# Output of a DFT surrogate for possibly hypothetical materials

With ML-r2SCAN+rVV10, we obtain for a (110) slab of YAlSe3 (P21/c, no. 14) a surface energy of 0.6 J/m².